Surrogate-model predictions

Compound	Symmetry	Case	Functional	Remark	Result
monoclinic hafnium oxide	-	nearest-neighbor N_i–N_i pair	ML-estimated hybrid DFT (HSE06)	shallow levels aren't counted	(+2/0) CTL above the VBM 2.35 eV
diamond-cubic silicon	Fd-3m	diffusion of interstitial platinum, doubly positive	ML-DFT (r2SCAN)	-	migration barrier 0.8 eV
zinc-blende SiGe	F-43m	interstitial F next to interstitial Li, an ordered alloy	ML-estimated hybrid DFT (HSE06)	-	pairing energy for (F_i-Li_i) (q = 0) from F_i (q = -1) + Li_i (q = +1) (> 0 is attractive) 0.59 eV
tungstenite (tungsten disulfide)	P63/mmc	nearest-neighbor C_S–P_W pair	estimated hybrid DFT (HSE06)	shallow levels aren't counted	(0/-1) CTL above the VBM 0.36 eV
AlAs	F-43m	N migration by the vacancy mechanism, zinc-blende, on As's site, paired with a vacancy of As, charge +1	ML-predicted hybrid DFT (HSE06)	-	migration barrier 2.72 eV
α-Al2O3	R-3c	K on Al's site next to interstitial C	ML-predicted hybrid DFT (HSE06)	-	pairing energy for n-type limit, E_F = E_c (> 0 is attractive) -0.79 eV
alpha-tin monoxide	P4/nmm	nearest-neighbor As_O–Na_Sn pair	estimated hybrid DFT (HSE06)	-	pairing energy for p-type limit, E_F = E_v (> 0 is attractive) 0.91 eV
carbon	Fd-3m	nearest-neighbor In_C–S_C pair	ML-estimated hybrid DFT (HSE06)	-	pairing energy for p-type limit, E_F = E_v (> 0 is attractive) 1.06 eV
boron nitride	F-43m	nearest-neighbor C_B–Y_B pair	ML-predicted hybrid DFT (HSE06)	-	pairing energy for p-type limit, E_F = E_v (> 0 is attractive) 0.13 eV
IGZO	P2/m	nearest-neighbor Si_In–Va_Zn pair, modeled as an ordered alloy	estimated hybrid DFT (HSE06)	shallow levels aren't counted	(+2/-1) CTL above the VBM 0.96 eV
3C-silicon carbide	F-43m	nearest-neighbor N_C–Se_C pair	ML-estimated hybrid DFT (HSE06)	shallow levels aren't counted	(+3/+2) CTL above the VBM 1.79 eV
low quartz (silica)	-	nearest-neighbor Li_Si–N_i pair	surrogate hybrid DFT (HSE06)	shallow levels aren't counted	(0/-1) CTL above the VBM 2.84 eV
cubic boron arsenide	F-43m	nearest-neighbor C_As–W_B pair	ML-hybrid DFT (HSE06)	shallow levels aren't counted	(0/-1) CTL above the VBM 1.77 eV
beta-silicon nitride	-	nearest-neighbor C_N–Na_i pair	surrogate hybrid DFT (HSE06)	shallow levels aren't counted	(+2/+1) CTL below the CBM 5.39 eV
MoS2	P63/mmc	H migration by the interstitial mechanism, bulk 2H, charge -1	estimated hybrid DFT (HSE06)	-	migration barrier 0.77 eV
zinc-blende gallium phosphide	F-43m	diffusion of interstitial cobalt, singly positive	surrogate hybrid DFT (HSE06)	-	migration barrier 0.73 eV
rutile titanium dioxide	-	nearest-neighbor C_O–Cl_O pair	ML-predicted hybrid DFT (HSE06)	-	pairing energy for (C_O-Cl_O) (q = +7) from C_O (q = +6) + Cl_O (q = +1) (> 0 is attractive) 0.05 eV
β-gallium oxide	-	nearest-neighbor Cu_Ga–Cr_i pair	ML-hybrid DFT (HSE06)	shallow levels aren't counted	(0/-1) CTL below the CBM 0.33 eV
zinc-blende cadmium telluride	F-43m	diffusion of interstitial carbon, doubly positive	surrogate DFT (r2SCAN)	-	migration barrier 0.79 eV
wurtzite aluminum nitride	P63mc	nearest-neighbor C_N–Na_i pair	ML-predicted hybrid DFT (HSE06)	-	pairing energy for (C_N-Na_i) (q = 0) from C_N (q = -1) + Na_i (q = +1) (> 0 is attractive) 0.91 eV
monoclinic zirconia	-	nearest-neighbor In_Zr–Sr_Zr pair	estimated hybrid DFT (HSE06)	shallow levels aren't counted	(-1/-3) CTL above the VBM 1.75 eV
ZnS	F-43m	Li migration by the vacancy mechanism, zinc-blende, on Zn's site, paired with a vacancy of Zn, charge -3	estimated DFT (r2SCAN)	-	migration barrier 1.16 eV
ordered ferroelectric Hf0.5Zr0.5O2	Pc	diffusion of interstitial copper, singly positive	estimated hybrid DFT (HSE06)	-	migration barrier 1.29 eV
cubic yttrium oxide	-	nearest-neighbor Al_Y–Fe_Y pair	estimated hybrid DFT (HSE06)	-	pairing energy for (Al_Y-Fe_Y) (q = -2) from Al_Y (q = -1) + Fe_Y (q = -1) (> 0 is attractive) 0.27 eV